WAg2Te4 [I-42m] / ML-DFT (r2SCAN) / effective mass of holes: 0.62 m_e
TmCsS2 [P63/mmc] / ML-r2SCAN+rVV10 / effective mass of holes: 1.12 m_e
ZrBaCl6 [C2/m] / ML-r2SCAN+rVV10 / effective mass of holes: 2.10 m_e
GaInSe3 [P63/m] / ML-r2SCAN+rVV10 / effective mass of holes: 1.26 m_e